Estimated by a model fitted to DFT

crystal	space group	case	theory	result
InGaZnO4	#10	B-Ga pair (B_Ga–Ga_Zn), alloy in an ordered configuration	ML-predicted DFT-HSE06	pair binding energy ((B_Ga–Ga_Zn)⁺ from B_Ga⁰ + Ga_Zn⁺, isolated defects minus complex) 0.14 eV
zinc blende SiGe	-	B-Pd pair (B_Ge–Pd_Si), alloy in an ordered configuration	ML-DFT-HSE06	pair binding energy ((B_Ge–Pd_Si)⁻ from B_Ge⁻ + Pd_Si⁰, isolated defects minus complex) 0.12 eV
2H-WS2	#194	Be-Si pair (Be_W–Si_S)	ML-estimated DFT-HSE06	pair binding energy ((Be_W–Si_S)⁰ from Be_W⁰ + Si_S⁰, isolated defects minus complex) 1.91 eV
zinc blende GaAs	-	Na-Si pair (Na_Ga–Si_Ga)	ML-predicted DFT-HSE06	pair binding energy ((Na_Ga–Si_Ga)⁻ from Na_Ga²⁻ + Si_Ga⁺, isolated defects minus complex) 0.69 eV
ferroelectric orthorhombic HfO2	-	Al-Cr pair (Al_Hf–Cr_i)	surrogate DFT-HSE06	pair binding energy (neutral defects, isolated defects minus complex) 3.82 eV
cubic Sc2O3	#206	La-Re pair (La_Sc–Re_Sc)	ML-estimated DFT-HSE06	pair binding energy ((La_Sc–Re_Sc)³⁻ from La_Sc⁰ + Re_Sc³⁻, isolated defects minus complex) 0.42 eV
B4 ZnO	-	Nb-Ti pair (Nb_Zn–Ti_Zn)	surrogate DFT-HSE06	pair binding energy (Fermi level at the conduction band minimum, isolated defects minus complex) -0.35 eV
corundum (Al2O3)	-	Be-Sr pair (Be_Al–Sr_Al)	ML-predicted DFT-HSE06	pair binding energy (Fermi level at the conduction band minimum, isolated defects minus complex) -0.09 eV